Formula, Symmetry, System, Method, Result
beta-bismuth tetratitanate, -, "Bi and Ti on each other's sites, charge: 0", ML-DFT (r2SCAN), swap energy ΔE_swap for two nearby atoms 2.60 eV
tetragonal Rh₃PdNi₄, "P4mm, tetragonal", (001) face, ML-RPBE, RPBE adsorption energy of S -1.69 eV